Estimates for ideal, clean interfaces

Formula; Functional; Remark; Result
P-3m1 Ti2O(0001) on P-62m SrAs(10-10); surrogate r²SCAN+rVV10; this method failed a lab check: work of separation; work of interfacial separation 2.35 J/m^2
film of TbMg (110) (Pm-3m) on GdGaO3 (100) (Pnma); surrogate r²SCAN+rVV10; this method failed a lab check: work of separation; work of interfacial separation 1.94 J/m^2
film of NiAs (10-11) (P63/mmc) on BeS (110) (F-43m); surrogate r²SCAN+rVV10; this method failed a lab check: work of separation; work of interfacial separation 0.77 J/m^2
film of Ti2AlC (0001) (P63/mmc) on ZrPtGe (001) (Pnma); surrogate r²SCAN+rVV10; -; work of interfacial separation 4.48 J/m^2
Fm-3m LiCl(100) on Fm-3m KF(100); surrogate r²SCAN+rVV10; -; work of interfacial separation 0.34 J/m^2
interface between Ca (001) and NiSi (210); surrogate r²SCAN+rVV10; this method has passed no lab check, and failed one on pairs that react; work of separation (WoS) 2.47 J/m^2
film of Hf3Ge (100) (P42/n) on Ca2GeO4 (010) (Pnma); surrogate r²SCAN+rVV10; this method failed a lab check: work of separation; work of interfacial separation 2.53 J/m^2
P42/n Hf3Ge(100) on I4/mmm NbGa3(001); surrogate r²SCAN+rVV10; -; work of interfacial separation 3.32 J/m^2